Machine-learning estimates, not calculations

| Crystal | Method | Remark | Work of separation [J/m2] |
|---|---|---|---|
| Pnnm PtGe2(101) on Fm-3m Ca(100) | surrogate r²SCAN+rVV10 | - | 2.2 |
| Al (001) on top of Sr-ended SrZrO$_{3}$ (101) | surrogate r²SCAN+rVV10 | this method failed a lab check: a work of adhesion's change between two substrates | 1.07 |
| hexagonal ZrNi$_{3}$ (10-11) on top of cubic YbHg (100) | surrogate r²SCAN+rVV10 | - | 3.09 |
| NiAl (110) on top of zinc blende-type SiC (110) | surrogate r²SCAN+rVV10 | this method failed its lab check | 2.85 |
| K (110) on top of Mo-ended SrMoO$_{3}$ (001) | surrogate r²SCAN+rVV10 | this method has passed no lab check, and failed one on pairs that react | 0.79 |
| perovskite LaLuO$_{3}$ (100) on top of orthorhombic LaScO$_{3}$ (100) | surrogate r²SCAN+rVV10 | - | 2.84 |
| trigonal HfTe$_{2}$ (0001) on top of monoclinic Bi$_{2}$O$_{3}$ (010) | surrogate r²SCAN+rVV10 | this method failed a lab check: work of separation | 0.23 |
| orthorhombic HfSi (210) on top of tetragonal ZrO$_{2}$ (001) | surrogate r²SCAN+rVV10 | this method failed a lab check: work of separation | 1.83 |
| tetragonal WSi$_{2}$ (110) on top of orthorhombic Ru$_{5}$Si$_{3}$ (110) | surrogate r²SCAN+rVV10 | - | 4.79 |
| monoclinic TaTe$_{2}$ (20-1) on top of cubic Fe$_{4}$N (100) | surrogate r²SCAN+rVV10 | - | 1.68 |
| hexagonal HfB$_{2}$ (0001) on top of cubic Pd$_{13}$Te$_{3}$ (111) | surrogate r²SCAN+rVV10 | - | 4.83 |
| tetragonal BaSrTi$_{2}$O$_{6}$ (110) [perovskite (100)] on top of cubic Na$_{2}$Se (111) | surrogate r²SCAN+rVV10 | - | 1.02 |